# Approximate values from a learned model for materials that may not exist (not simulated directly)

We ran ML-r2SCAN+U on the (20-1) surface of Ta3Mn4NbCr4O24 [P2/m] (from the bulk band edges) and found that its ionization energy is 6.69 eV.

We ran ML-r2SCAN meta-GGA on the (10-11) surface of MgSiF6 [R-3] (from the bulk band edges) and found that its ionization energy is 10.98 eV.

When a CrTmC₃S₅(001) slab [P2/c] (from the bulk band edges) is calculated with ML-r2SCAN meta-GGA (remark: 4f levels left out), the ionization energy is 6.17 eV.

When the (0001) face of NaBiS₂ (sodium bismuth disulfide) [R3̄m] (from the bulk band edges) is calculated with ML-r2SCAN meta-GGA, the ionization energy is 3.42 eV.

When the (210) face of LaN (lanthanum mononitride) [Fm3̄m] (from the bulk band edges) is calculated with ML-r2SCAN meta-GGA, the ionization energy is 2.61 eV.

When the (100) surface of Ge2Cd2ZnTe5 [Pca21] (from the bulk band edges) is calculated with ML-HSE06 hybrid DFT, the ionization energy is 5.18 eV.

We ran ML-r2SCAN meta-GGA on the (10-17) surface of Mg2TeS [R-3m] (from the bulk band edges) and found that its ionization energy is 4.76 eV.

We ran ML-r2SCAN+rVV10 on the (0001) face of Ir₂O₃ (diiridium trioxide) [R3̄] (from the bulk band edges) and found that its ionization energy is 5.42 eV.

We ran ML-HSE06 hybrid DFT on the (110) face of NaO₃ (sodium ozonide) [Imm2] (from the bulk band edges) and found that its ionization energy is 6.94 eV.

We ran ML-r2SCAN meta-GGA on the (111̄) face of YMoN₃ (yttrium molybdenum nitride) [C2/c] (from the bulk band edges) and found that its ionization energy is 5.38 eV.

When the (012) face of Ba₅BeTa₂₄O₆₆ (barium beryllium tantalum oxide) [P1] (from the bulk band edges) is calculated with ML-r2SCAN meta-GGA, the ionization energy is 7.30 eV.

We ran ML-HSE06 hybrid DFT on a BeSm₂Na₄SiO₈(010) slab [Pca2₁] (from the bulk band edges) (remark: 4f levels left out) and found that its ionization energy is 4.97 eV.

When a ScOS(011) slab [Cmce] (from the bulk band edges) is calculated with ML-r2SCAN meta-GGA, the ionization energy is 4.89 eV.

We ran ML-r2SCAN meta-GGA on the (0001) surface of Rb3Au3Sb2 [R-3m] (from the bulk band edges) and found that its ionization energy is 2.95 eV.

When a pyrochlore Ti₂Eu₂O₇(100) slab (from the bulk band edges) is calculated with ML-r2SCAN meta-GGA, the ionization energy is 5.58 eV.

We ran ML-r2SCAN meta-GGA on the (101̄2) face of AgScSe₂ (silver scandium selenide) [P3̄m1] (from the bulk band edges) and found that its ionization energy is 5.39 eV.

We ran ML-HSE06 hybrid DFT on the (211) surface of Fe2W(CN)8 [I4/mcm] (from the bulk band edges) and found that its ionization energy is 6.32 eV.

We ran ML-HSE06 hybrid DFT on a Zn₃Sb₂As₄(011) slab [P2₁] (from the bulk band edges) and found that its ionization energy is 4.82 eV.

When the (101̄4) face of Na₈PbO₆ (sodium lead oxide) [R3̄] (from the bulk band edges) is calculated with ML-r2SCAN meta-GGA, the ionization energy is 3.98 eV.

We ran ML-r2SCAN+rVV10 on the (001) surface of H2Pb3W2S4O6 [P-1] (from the bulk band edges) and found that its ionization energy is 5.76 eV.

We ran ML-HSE06 hybrid DFT on a Ga₂CaSiO₆(111) slab [P1] (from the bulk band edges) and found that its ionization energy is 7.83 eV.

We ran ML-r2SCAN+rVV10 on the (101̄) face of Rb₆AlAs₃ (rubidium aluminum arsenide) [P2₁/m] (from the bulk band edges) and found that its ionization energy is 1.86 eV.

When a Ge₂As₂S₇(001) slab [P1̄] (from the bulk band edges) is calculated with ML-HSE06 hybrid DFT, the ionization energy is 6.65 eV.

We ran ML-HSE06 hybrid DFT on the (100) face of MgNb₂O₆ (magnesium metaniobate) [P4₂/mnm] (from the bulk band edges) and found that its ionization energy is 8.84 eV.

When the (001) face of Bi₂ZnS₄ (bismuth zinc sulfide) [C2/m] (from the bulk band edges) is calculated with ML-r2SCAN+rVV10, the ionization energy is 5.76 eV.

We ran ML-HSE06 hybrid DFT on the (011) surface of YMgGdS4 [Imma] (from the bulk band edges) and found that its ionization energy is 5.48 eV.

When the (011̄5) face of AuBiS₂ (gold bismuth sulfide) [R3̄m] (from the bulk band edges) is calculated with ML-HSE06 hybrid DFT, the ionization energy is 5.55 eV.

We ran ML-HSE06 hybrid DFT on a Ti₂ON₂(110) slab [P1] (from the bulk band edges) and found that its ionization energy is 6.27 eV.

We ran ML-r2SCAN meta-GGA on the (100) surface of SrY2CdO5 [Pnma] (from the bulk band edges) and found that its ionization energy is 4.65 eV.

When the (100) face of ZnTiN₂ (zinc titanium nitride) [I4₁/amd] (from the bulk band edges) is calculated with ML-HSE06 hybrid DFT, the ionization energy is 4.64 eV.

When a Ti₂BaK₃Cs₅O₉(010) slab [P1̄] (from the bulk band edges) is calculated with ML-r2SCAN meta-GGA, the ionization energy is 2.66 eV.

When a C₈H₇CoN₃OS₂(100) slab [P1̄] (from the bulk band edges) is calculated with ML-HSE06 hybrid DFT, the ionization energy is 5.88 eV.